Values estimated by a neural network.

With ML-r2SCAN+rVV10, we obtain for monoclinic C13H8Br3CrN2O [Pc, No. 7] a m_e* of 9.5 m0.

With ML-DFT (r2SCAN), we obtain for monoclinic Zn2Ba2As2O [C2/m, No. 12] a m_e* of 0.31 m0.

With ML-DFT (r2SCAN), we obtain for Ca5Pb2P6 [Pbam] a m_e* of 0.31 m0.

With ML-DFT (r2SCAN), we obtain for Pa(CrO4)2Br [P-3m1] a m_e* of 2.34 m0.